Neural-network predictions for known or invented materials

Calculations on the (2 0 -1) surface of YMn2Te3 (space group C2/m, no. 12) with an ML model of the study of adsorption in HSE06 (starting from r2SCAN's structures) yield a CO adsorption energy (HSE06) of -0.53 eV.
Calculations on the (31-2) surface of V5Ni4 (space group C2/m) with ML-DFT (r2SCAN) yield a r²SCAN ΔE_ads(Cl) of -2.46 eV.
With ML-RPBE, we obtain for the (1 1 0) surface of Pb3GeTe4 (space group P4/mmm, no. 123) a DFT-RPBE OH adsorption energy of 0.96 eV.
With ML-DFT (r2SCAN), we obtain for the (0001) surface of YNi (space group R-3m) a CO adsorption energy using the regularized-restored SCAN (r²SCAN) functional of -1.86 eV.
Calculations on the (11-22) surface of MgNi6B3Ga (space group P-6m2) with ML-RPBE yield a DFT-RPBE CO adsorption energy of -1.56 eV.
Calculations on the (11-21) surface of YIrSn (space group P-62m) with ML-RPBE yield a DFT-RPBE CH3 adsorption energy of 0.62 eV.
With ML-DFT (r2SCAN), we obtain for the (1 0 -1) surface of La2Ru (space group C2/m, no. 12) a r²SCAN ΔE_ads(C) of 1.98 eV.
Calculations on the (0001) surface of V3Ga2N2 (space group P-6m2, no. 187) with ML-RPBE yield a RPBE-calculated hydrogen adsorption energy ΔE_H* of -0.14 eV.
Calculations on the (2 2 1) surface of Sc2HfS4 (space group Cmmm, no. 65) with ML-RPBE yield a RPBE-calculated oxygen adsorption energy ΔE_O* of -0.69 eV.
With ML-DFT (r2SCAN), we obtain for the (1 1 -3) surface of TiPt3Si2 (space group C2/m, no. 12) a r²SCAN ΔE_ads(N) of -1.15 eV.
With an ML model of the study of adsorption in HSE06+D4 (starting from r2SCAN's structures), we obtain for the (0 1 0) surface of Sr2HfO4 (space group Pbam, no. 55) an adsorption energy E_ads of CO calculated using HSE06 with the D4 dispersion correction of -0.66 eV.
With ML-RPBE, we obtain for the (102) surface of CaAg2Al2 (space group P4/nmm) a DFT-RPBE NH adsorption energy of -0.70 eV.
With ML-RPBE, we obtain for the (10-10) surface of Nb3O4 (space group P63/m, no. 176) a RPBE-calculated hydrogen adsorption energy ΔE_H* of -0.99 eV.
Calculations on the (21-30) surface of Sc2O2Se (space group P63/mmc) with ML-DFT (r2SCAN) yield a r²SCAN ΔE_ads(F) of -0.78 eV.
With ML-RPBE, we obtain for the (1 1 1) surface of ScB3S6 (space group Pa-3, no. 205) a RPBE-calculated hydrogen adsorption energy ΔE_H* of 0.35 eV.
With an ML model of the study of adsorption in HSE06+D4 (starting from r2SCAN's structures), we obtain for the (1 1 0) surface of germanium carbide (space group F-43m, no. 216) an O adsorption energy (HSE06+D4) of 0.77 eV.
With ML-DFT (r2SCAN), we obtain for the (0 0 1) surface of Y3PdSn3 (space group C2/m, no. 12) a r²SCAN ΔE_ads(O) of -1.74 eV.
With ML-RPBE, we obtain for the (010) surface of PtCuGa2 (space group Pmmn) a RPBE-calculated hydrogen adsorption energy ΔE_H* of -0.04 eV.
With ML-DFT (r2SCAN), we obtain for the (1 1 2) surface of MnAg3 (space group I4/mmm, no. 139) a r²SCAN ΔE_ads(Cl) of -1.42 eV.
Calculations on the (10-10) surface of Zr2Mo3Ba (space group P63/mmc, no. 194) with ML-RPBE yield a DFT-RPBE CO adsorption energy of -2.46 eV.
With an ML model of the study of adsorption in HSE06+D4 (starting from r2SCAN's structures), we obtain for the (105) surface of TiCuSi (space group I4/mmm) a H adsorption energy (HSE06+D4) of -0.63 eV.
Calculations on the (1 1 1) surface of VMo2Pt8Rh10Se (space group P-4m2, no. 115) with ML-BEEF-vdW, on RPBE's structures yield an E_ads(H) from BEEF-vdW of -0.51 eV.
With an ML model of the study of adsorption in HSE06+D4 (starting from r2SCAN's structures), we obtain for the (0 0 1) surface of Co3Si (space group I-42d, no. 122) a H adsorption energy (HSE06+D4) of -0.70 eV.
Calculations on the (0 1 0) surface of Zr4InN2 (space group Cmcm, no. 63) with ML-DFT (r2SCAN) yield a r²SCAN ΔE_ads(O) of -2.95 eV.